Machine-learning estimates for real and hypothetical materials (not first-principles results):

LaCu<sub>2</sub>In [Pmma] / ML-r2SCAN, quasi-harmonic to first order / mean linear thermal expansion at 300 K by r2SCAN 16 10⁻⁶/K
NdNi4B [P1] / ML-r2SCAN, quasi-harmonic to first order / mean linear thermal expansion at 300 K by r2SCAN 11 10⁻⁶/K
SnTiLi<sub>2</sub> [Pm] / ML-r2SCAN / mean linear thermal expansion at 300 K 21 ppm/K
Ir<sub>3</sub>Sn<sub>2</sub> [P-3m1] / ML-r2SCAN, quasi-harmonic to first order / mean linear thermal expansion at 300 K by r2SCAN 9 10⁻⁶/K
ScCrBC [P6<sub>3</sub>mc] / ML-r2SCAN / mean linear thermal expansion at 300 K 6 ppm/K
CsO2C12 [P6/m] / ML-r2SCAN, quasi-harmonic to first order / mean linear thermal expansion at 300 K by r2SCAN 12 10⁻⁶/K
CoPdTeO<sub>6</sub> [P-31c] / ML-r2SCAN+U / mean linear thermal expansion at 300 K 7 ppm/K
Sc<sub>8</sub>NbP<sub>3</sub>N<sub>3</sub>O<sub>9</sub> [Cmmm] / ML-r2SCAN / mean linear thermal expansion at 300 K 7 ppm/K
AcZr<sub>4</sub>In<sub>2</sub>Ge<sub>3</sub>Rh [F222] / ML-r2SCAN / mean linear thermal expansion at 300 K 10 ppm/K
PbAs<sub>2</sub>Te<sub>4</sub> [R-3m] / ML-r2SCAN+rVV10, quasi-harmonic to first order / mean linear thermal expansion at 300 K by r2SCAN 20 10⁻⁶/K
Ge<sub>7</sub>Mo<sub>20</sub>C<sub>12</sub> [P6<sub>3</sub>/mmc] / ML-r2SCAN / mean linear thermal expansion at 300 K 7 ppm/K
Mn [Fm-3m] / ML-r2SCAN / mean linear thermal expansion at 300 K 16 ppm/K
Cr<sub>2</sub>GaSb<sub>12</sub>Ru<sub>5</sub> [Im-3] / ML-r2SCAN / mean linear thermal expansion at 300 K 10 ppm/K
Y<sub>3</sub>AlB [Pm-3m] / ML-r2SCAN, quasi-harmonic to first order / mean linear thermal expansion at 300 K by r2SCAN 9 10⁻⁶/K
SbTe [Cm] / ML-r2SCAN / mean linear thermal expansion at 300 K 16 ppm/K
Co<sub>2</sub>GeGa<sub>3</sub> [Pmma] / ML-r2SCAN, quasi-harmonic to first order / mean linear thermal expansion at 300 K by r2SCAN 13 10⁻⁶/K